Estimated by a model fitted to DFT

At the surrogate r²SCAN+rVV10 level, tetragonal TaO2(110)/hexagonal Sr(10-10) shows a work of separation W_sep of 1.88 J/m^2.

At the surrogate r²SCAN+rVV10 level, cubic RuAl(100)/hexagonal Pt2B(0001) shows a work of separation W_sep of 4.13 J/m^2.

According to surrogate r²SCAN+rVV10, cubic HoAs(100)/tetragonal In(101) has a work of separation W_sep of 0.88 J/m^2.

At the surrogate r²SCAN+rVV10 level, hexagonal Ta5N6(10-10)/tetragonal NiSi3P4(100) (remark: this method failed a lab check: work of separation) shows a work of separation W_sep of 2.55 J/m^2.